Within ML-r²SCAN, Hf3Rh on amorphous Al2O3 (remark: a learned potential made the glass; this method failed a lab check) is found to have an effective work function of 3.69 eV. crystalline NbYC2/a-SiO2 was studied in ML-r²SCAN (remark: a learned potential made the glass; this method failed a lab check), where its effective work function equals 3.51 eV.